# Properties predicted by machine learning for known or invented materials

[ML-r²SCAN+rVV10 with HSE06 band edges] monolayer GaTe/ZrC(100) (remark: this method failed a lab check): Schottky barrier to the conduction band = 0.5 eV
[ML-r²SCAN+rVV10 with HSE06 band edges] monolayer WS2/Nb2CS2 (remark: this method failed a lab check): Schottky barrier to the conduction band = 1.8 eV
[ML-r²SCAN+rVV10 with HSE06 band edges] monolayer SnO/TaSe2 (remark: this method failed a lab check): Schottky barrier to the conduction band = 3.1 eV
[ML-r²SCAN+rVV10 with HSE06 band edges] monolayer ZrSe3/Ti(0001) (remark: this method failed a lab check): Schottky barrier to the conduction band = 0.1 eV